Machine-learning estimates, not calculations

At the ML-DFT-r2SCAN level, vanadium interstitial migration in La₂O₃ (lanthanum sesquioxide) (P3̄m1) (hexagonal, charge state +1) shows a migration barrier of 1.33 eV. According to ML-DFT-HSE06, tin interstitial migration in Cu₂O (red copper oxide) (Pn3̄m) (cuprite, charge state +4) has a migration barrier of 1 eV. According to ML-estimated DFT-r2SCAN, diffusion of oxygen-site carbon via oxygen vacancies in SnO₂ (tin(IV) oxide) (P4₂/mnm) (rutile, charge state +2) has a migration barrier of 2.1 eV. According to estimated DFT-r2SCAN, diffusion of aluminum-site copper via aluminum vacancies in Al₂O₃ (aluminum(III) oxide) (C2/m) (θ-phase, charge state -5) has a migration barrier of 2.1 eV. According to ML-predicted DFT-HSE06, phosphorus interstitial migration in SiC (carborundum) (F4̄3m) (3C, charge state +3) has a migration barrier of 2.49 eV. At the ML-DFT-HSE06 level, palladium interstitial migration in ZrSiO₄ (zirconium(IV) silicate) (I4₁/amd) (zircon-type, charge state +2) shows a migration barrier of 0.86 eV. At the ML-estimated DFT-r2SCAN level, zirconium interstitial migration in CaF₂ (calcium difluoride) (Fm3̄m) (fluorite-type, charge state +2) shows a migration barrier of 2.03 eV. According to surrogate DFT-r2SCAN, magnesium interstitial migration in Si₂N₂O (disilicon dinitride oxide) (Cmc2₁) (orthorhombic, charge state 0) has a migration barrier of 0.74 eV. According to surrogate DFT-r2SCAN, diffusion of gold-site germanium via gold vacancies in Au (gold) (Fm3̄m) (fcc) has a migration barrier of 0.29 eV. According to ML-DFT-r2SCAN, As migration by the interstitial mechanism in SrTiO3 (I4/mcm) (tetragonal, charge +3) has a migration barrier of 1.1 eV. According to ML-predicted DFT-r2SCAN, hydrogen interstitial migration in GeO₂ (germanium(IV) oxide) (P3₁21) (α-quartz, charge state -1) has a migration barrier of 0.77 eV. At the ML-DFT-r2SCAN level, W migration by the interstitial mechanism in AlAs (F-43m) (zinc-blende, charge +4) shows a migration barrier of 2.04 eV. At the surrogate DFT-r2SCAN level, Co migration by the interstitial mechanism in GaAs (F-43m) (zinc-blende, charge 0) shows a migration barrier of 0.29 eV. According to surrogate DFT-r2SCAN, iron interstitial migration in WSe₂ (tungsten(IV) selenide) (P6₃/mmc) (bulk 2H, charge state 0) has a migration barrier of 1.05 eV. According to surrogate DFT-r2SCAN, hafnium interstitial migration in In₂O₃ (diindium trioxide) (Ia3̄) (bixbyite, charge state +2) has a migration barrier of 1.96 eV. According to ML-DFT-HSE06, bismuth interstitial migration in ZrO₂ (zirconium(IV) oxide) (P2₁/c) (monoclinic, charge state -1) has a migration barrier of 1.73 eV.